Approximate values: calculated results with some random noise added.

Going by approximate r2SCAN+rVV10, the work of separation for Immm RbO(011) on Fm-3m Mg2Ge(110) should be about 0.27 J m⁻².
Here the work of separation for a film of KYS2(0001) [R-3m] on yttrium orthovanadate (100) [I41/amd] is given by approximate r2SCAN+rVV10 as 0.1 J m⁻².
With exchange and correlation described by approximate r2SCAN+rVV10, the work of separation for the iridium(111)/indium tantalate (010) interface (remark: this method failed a lab check: a work of adhesion's change between two substrates) is about 1.97 J m⁻².
Next is the iridium(001)/ε-TaN-structured tantalum nitride (10−11) interface (remark: this method failed its lab check), where approximate r2SCAN+rVV10 puts the work of separation at about 4.18 J m⁻².
